the TiTe<sub>2</sub>/ML Sb<sub>2</sub>Te<sub>3</sub> junction was studied in ML-r²SCAN+rVV10 with HSE06 band edges (remark: this method failed a lab check), where its electron barrier equals 0.4 eV.
Within ML-r²SCAN+rVV10 with HSE06 band edges, the TaSe<sub>2</sub>/ML SnS<sub>2</sub> junction (remark: this method failed a lab check) is found to have an electron barrier of 0.7 eV.
Within ML-r²SCAN+rVV10 with HSE06 band edges, the Cd(0001)/ML Sb<sub>2</sub>Te<sub>3</sub> junction (remark: this method failed a lab check) is found to have an electron barrier of -0.3 eV.
the HfSiS/ML PtTe<sub>2</sub> junction was studied in ML-r²SCAN+rVV10 with HSE06 band edges (remark: this method failed a lab check), where its electron barrier equals 0.8 eV.
Within ML-r²SCAN+rVV10 with HSE06 band edges, monolayer Sb2Te3 on Pb(111) (remark: this method failed a lab check) is found to have an electron barrier of -0.3 eV.
the Rh(111)/ML phosphorene junction was studied in ML-r²SCAN+rVV10 with HSE06 band edges (remark: this method failed a lab check), where its electron barrier equals 0.5 eV.
Within ML-r²SCAN+rVV10 with HSE06 band edges, the Rh(111)/ML Bi<sub>2</sub>Te<sub>3</sub> junction (remark: this method failed a lab check) is found to have an electron barrier of -0.6 eV.
the As(0001)/ML TiS<sub>3</sub> junction was studied in ML-r²SCAN+rVV10 with HSE06 band edges (remark: this method failed a lab check), where its electron barrier equals 0.3 eV.
monolayer GeSe on Rh(111) was studied in ML-r²SCAN+rVV10 with HSE06 band edges (remark: this method failed a lab check), where its electron barrier equals 0.8 eV.
Within ML-r²SCAN+rVV10 with HSE06 band edges, the Sn(101)/ML PtS<sub>2</sub> junction (remark: this method failed a lab check) is found to have an electron barrier of 0.8 eV.
monolayer GaS on PdBi2 was studied in ML-r²SCAN+rVV10 with HSE06 band edges (remark: this method failed a lab check), where its electron barrier equals 0.4 eV.
Within ML-r²SCAN+rVV10 with HSE06 band edges, the AuAl<sub>2</sub>(111)/ML PbI<sub>2</sub> junction (remark: this method failed a lab check) is found to have an electron barrier of -0.2 eV.
Within ML-r²SCAN+rVV10 with HSE06 band edges, the Mg(10-10)/ML MoSSe (S side down) junction (remark: this method failed a lab check) is found to have an electron barrier of 0.3 eV.
monolayer SnSe on Pb(110) was studied in ML-r²SCAN+rVV10 with HSE06 band edges (remark: this method failed a lab check), where its electron barrier equals 0.6 eV.
the Nb<sub>2</sub>CS<sub>2</sub>/ML WSSe (Se side down) junction was studied in ML-r²SCAN+rVV10 with HSE06 band edges (remark: this method failed a lab check), where its electron barrier equals 2.0 eV.
Within ML-r²SCAN+rVV10 with HSE06 band edges, the Mo(110)/ML h-BN junction (remark: this method failed a lab check) is found to have an electron barrier of 2.1 eV.